# Output of a DFT surrogate for real and hypothetical materials (not first-principles results)

Formula  Space group  Case  Functional  Remark  Result
SmPd2In2  I4/mmm  -  ML-DFT (r2SCAN)  -  enthalpy of formation -0.7 eV atom⁻¹
1L-WSi2N4 supported on Pd (111)  -  -  ML-r²SCAN+rVV10 with HSE06 band edges  this method failed a lab check  Φ_Bn 1.3 eV
Ca3Al3SbGe2O14  P321  Co_i  an ML model of the study of a defect (r²SCAN, against HSE06's band edges)  further charges may be stable  formation energy of the defect with the Fermi level at mid-gap, under growth conditions that favour it 1.8 eV
Au (111) contact to LuNbO4 (010)  -  -  ML-r²SCAN+rVV10 with HSE06 band edges  this method failed a lab check  Φ_Bn 1.3 eV
In0.75Ga0.25As0.8125Sb0.1875/In0.1875Ga0.8125As0.0625P0.125Sb0.8125 heterojunction, strained to In0.25Al0.75As (001)  -  -  ML-HSE06+SOC  this method failed a lab check  valence band offset of In0.75Ga0.25As0.8125Sb0.1875 with respect to In0.1875Ga0.8125As0.0625P0.125Sb0.8125 -0.4 eV
TiC on ZnTe(001)  -  -  ML-DFT (r2SCAN)  -  interface energy 0.8 J/m2
Cr5Au3  I4/mcm  one chromium and one gold atom with their lattice sites swapped, charge: 0  ML-DFT (r2SCAN)  -  antisite pair formation energy (nearby sites) 0.7 eV
ZrRh3 (110) contact to BP (111)B, lattice match 2  -  -  ML-r²SCAN+rVV10 with HSE06 band edges  this method failed a lab check  Φ_Bn 1.2 eV
CuFeSc2O5  Pmn21  -  ML-r²SCAN+U  without LO-TO splitting  top zone-centre optical mode 688 1/cm
Na2ZrNbSi2O8(AsO4)  Cc  -  ML-PBE0  -  high-frequency dielectric constant ε_∞ 3.0
(001) La3NiSe4 surface  I-42d  -  ML-rev-vdW-DF2  -  electron work function 3.6 eV
AgEuPSe4  Ama2  -  ML-r²SCAN+rVV10  -  predicted band gap 0.1 eV
double perovskite Ca2MnWO6  -  -  ML-r²SCAN+U and HSE06  -  static ε_r 24
Na9Y4Ag3F24  P6_3/m  -  ML-r²SCAN+rVV10  -  electron effective mass m* 0.7 m₀
1L-MoS2 with an amorphous Ti0.7Mg0.3O1.03N0.44 overlayer  -  -  ML-r²SCAN with hybrid band edges  a learned potential made the glass; this method failed a lab check  conduction band offset of Ti0.7Mg0.3O1.03N0.44 with respect to MoS2 1.0 eV
(211) Ta3Ge2 surface  P4/mbm  -  ML-DFT (r2SCAN)  -  DFT-r2SCAN adsorption energy of atomic oxygen -2.6 eV
amorphous C35H34Si31 at 2.090 g/cm³  -  -  ML-r²SCAN+rVV10  a learned potential made the glass  energy of formation 0.0 eV atom⁻¹
MnZnV4S8  F-43m  -  ML-DFT (r2SCAN)  without LO-TO splitting  top zone-centre optical mode 391 1/cm
FeGa2VO6  C2/c  -  ML-r²SCAN+U  -  average linear thermal expansion coefficient at 300 K 6 10⁻⁶/K
Na4Zn3GaSi8  C2/m  -  ML-DFT (r2SCAN)  -  enthalpy of formation 0.0 eV atom⁻¹
largely disordered OsZr on top of amorphous Al2O3  -  -  ML-DFT (r2SCAN)  a learned potential made the glass  W_sep (unrelaxed) 3.9 J/m2
BP (110)/MgBe2N2 (0001) heterointerface  -  -  ML-r²SCAN+rVV10 with HSE06 band edges  -  valence band offset of BP with respect to MgBe2N2 0.1 eV
Ce3Y3Cu8Sn8  Immm  -  ML-DFT (r2SCAN)  -  predicted band gap 0.0 eV
(131) YIrGe3 surface  Cmmm  -  ML-DFT (r2SCAN)  -  E_surf 1.1 J/m2
Ca-Ti-La-W glass (14 at.% Ti, 10 at.% La and 7 at.% W, balance Ca)  -  -  ML-DFT (r2SCAN)  a learned potential made the glass; the modulus is about 15% above a fully relaxed glass's  elastic modulus (E) 21 GPa
La5Ni2As  I4/mcm  -  ML-HSE06 with spin-orbit coupling  -  predicted band gap 0.0 eV
ZrNb2O6  Pnma  V_O^0, at the O-rich extreme  ML-DFT (r2SCAN)  -  E_f 5.7 eV
ordered BeGeAs0.5P1.5  C2  Al_Be  ML-r²SCAN with HSE06 band edges  further charges may be stable  (0/1+) charge transition level above the VBM 1.4 eV
amorphous silicon lanthanum scandium oxide (La/(Si+La+Sc) = 0.15, Sc/(Si+La+Sc) = 0.15)  -  -  an ML model of a learned potential  -  mass per unit volume 3.1 g cm⁻³
Ni4SnO5  I4/m  -  ML-DFT (r2SCAN)  -  bulk modulus K 179 GPa
BaLi2SnS4  R-3m  -  ML-r²SCAN+rVV10  without LO-TO splitting  top zone-centre optical mode 369 1/cm
(001) BeGaAgSn2Te6 surface  I-4m2  -  ML-r²SCAN+rVV10  -  E_surf 0.3 J/m2